Estimates for ideal, clean interfaces

With ML-predicted r²SCAN+rVV10, we obtain for L12 HfIr3(110) on a tetragonal TiSb2(112) substrate a work of interfacial separation of 4.06 J m-2.

With ML-predicted r²SCAN+rVV10, we obtain for Imma BaAg2(011) on Cmc21 Ge2ON2(100) (remark: this method failed a lab check: work of separation) a work of interfacial separation of 2.74 J m-2.

Calculations on hexagonal Ta2GaC(0001) on a cubic V3Si(110) substrate with ML-predicted r²SCAN+rVV10 yield a work of interfacial separation of 4.81 J m-2.

With ML-predicted r²SCAN+rVV10, we obtain for tetragonal WO3(001) on a cubic Cu3VS4(100) substrate a work of interfacial separation of 0.53 J m-2.